Estimates from a network trained on simulations for known or invented materials (not simulated directly).

ML-HSE06 hybrid DFT run on orthorhombic Ba4Tm6O13 [Iba2] finished: electronic permittivity = 3.6
ML-r2SCAN meta-GGA run on monoclinic Sr3YSiB2NO8 [P21/c] finished: electronic permittivity = 3.3
ML-HSE06 hybrid DFT run on cubic BaGe2S5 [Fd-3m] finished: electronic permittivity = 4.6
ML-r2SCAN meta-GGA run on C18H18O4 [P-1] finished: electronic permittivity by r2SCAN = 3.0
ML-r2SCAN meta-GGA run on Pb3O4 [Pbam] finished: electronic permittivity = 5.9
ML-r2SCAN meta-GGA run on tetragonal Mg2ZnS3 [I4/mmm] finished: electronic permittivity = 5.8
ML-r2SCAN meta-GGA run on trigonal BaMgZnN2 [P3m1] finished: electronic permittivity = 7.1
ML-r2SCAN meta-GGA run on Y2(CN2)3 [R-3c] finished: electronic permittivity = 3.5